Approximate values from a learned model for possibly hypothetical materials

We ran ML-r2SCAN+rVV10 on Cs₃AcIn₂O₆ (P-3m1) and found that its effective mass of holes is 2.55 m_0.
We ran ML-DFT (r2SCAN) on W₂B/GaN(0001) and found that its interfacial energy γ is 2.61 J/m2.
We ran ML-r2SCAN with HSE06 band edges on Pd₂Ge/β-Ga₂O₃(100) (remark: this method failed a lab check) and found that its electron injection barrier is 0.68 eV.
We ran ML-r2SCAN+rVV10 on a film of tetragonal MnIr(101) on hexagonal BaAg₅(0001) (remark: this method failed a lab check) and found that its work of separation W_sep is 2.68 J/m2.
When a-Si₀.₄₈Se₀.₃₁Zn₀.₂₁ is calculated with ML-r2SCAN+rVV10 (remark: a learned potential made the glass), the Young modulus is 63 GPa.
We ran ML-DFT (r2SCAN) on a (010)-oriented Ga₄SnO₇ surface (Pmn2₁) (from the bulk band edges) and found that its ionisation energy is 7.07 eV.
We ran ML-r2SCAN+rVV10 with HSE06 band edges on Pb(111)/monolayer PdSe₂ (remark: this method failed a lab check) and found that its electron injection barrier is 0.66 eV.
When the (Mo_Pd + Pd_Mo) defect complex in MoPd₂ (P2₁/m) (charge: 0) is calculated with ML-r2SCAN+rVV10, the antisite pair formation energy (nearby sites) is 1.12 eV.
When K₂BaPH (P1) is calculated with ML-r2SCAN+rVV10, the average electron effective mass is 0.73 m_0.
When GeSb₂O₇ (C2/c) is calculated with ML-r2SCAN+rVV10, the estimated electronic band gap is 1.58 eV.
We ran ML-hybrid DFT (HSE06) on VMoRuSe (C2/m) and found that its estimated electronic band gap is 0.00 eV.
We ran ML-DFT (r2SCAN) on Na3Li3MoAs4 (Fddd) and found that its ε(0) is 13.9.
When Nb₂Se₃/β-Ga₂O₃(100) is calculated with ML-DFT (r2SCAN), the interfacial energy γ is 0.77 J/m2.
We ran ML-DFT (r2SCAN) on Cs₃Zn₃Ag₂Bi₅ (I4/mmm) and found that its intrinsic resistivity at 300 K is 70 μΩ-cm.
When the (Sn_Pd + Pd_Sn) defect complex in Pd₃Sn (I4/mmm) (charge: 0) is calculated with ML-DFT (r2SCAN), the antisite pair formation energy (nearby sites) is 1.63 eV.
We ran ML-DFT (r2SCAN) on AlIr₂Ga₆ (P-3m1) and found that its modulus of rigidity is 27.7 GPa.
When a film of orthorhombic BaCu₂Se₂(101) on tetragonal SnO(001) is calculated with ML-r2SCAN+rVV10 (remark: this method failed a lab check), the work of separation W_sep is 0.51 J/m2.
When CaSiF₆ (P312) is calculated with ML-DFT (r2SCAN), the optical dielectric constant calculated with r2SCAN is 1.91.
When Al at the Ga position (AlGa) in AuGa₃O₆ (P-1) is calculated with ML-hybrid DFT (HSE06) (remark: further charges may be stable), the (0/−1) level relative to the valence band maximum is 3.28 eV.
When F in an interstitial position (Fᵢ) in AlTaO₄ (Pbcn) is calculated with an ML model of the study of a defect (r2SCAN, against HSE06's band edges) (remark: further charges may be stable), the defect formation energy at mid-gap under the most favorable growth conditions is 4.12 eV.
When the Pd(001)/LiCl(110) interface is calculated with ML-r2SCAN+rVV10 with HSE06 band edges, the electron injection barrier is 4.14 eV.
When BiNaO2 (R-3m) is calculated with ML-r2SCAN+rVV10, the modulus of rigidity is 43.2 GPa.
We ran ML-hybrid DFT (HSE06) on S on Br's site in CsCdBr3 (P63/mmc) (remark: further charges may be stable) and found that its (+1/0) level relative to the valence band maximum is 1.41 eV.
We ran ML-DFT (r2SCAN) on TlZn₂In₇S₁₃ (P1) and found that its ε(0) is 15.9.
We ran ML-DFT (r2SCAN) on the (116) surface of Zr6Ti2Mn3CoGe8 (I4/mmm) and found that its work function Φ is 4.08 eV.
When PbBiAsO₅ (C2/m) is calculated with ML-hybrid DFT (HSE06), the estimated electronic band gap is 3.89 eV.
When Ti at the Ta position (TiTa) in LuTaO₄ (C2/c) (in the growth that favours it most) is calculated with ML-r2SCAN with HSE06 band edges (remark: further charges may be stable), the E_form (EF at midgap) is -0.25 eV.
We ran ML-DFT (r2SCAN) on Ca₄RhPd₃ (Pm) and found that its intraband plasma frequency is 2.83 eV.
When AlSi₂Bi (Pmma) is calculated with ML-DFT (r2SCAN), the estimated electronic band gap is 0.00 eV.
When Y₆Rh₅In (I4/mmm) is calculated with ML-DFT (r2SCAN), the incompressibility is 101 GPa.
When MgMnTe₂ (P-4m2) is calculated with ML-r2SCAN+rVV10, the modulus of rigidity is 12.6 GPa.
We ran an ML model of an optimally tuned hybrid with spin-orbit coupling on Si3S4 (C2/m) and found that its estimated electronic band gap is 1.80 eV.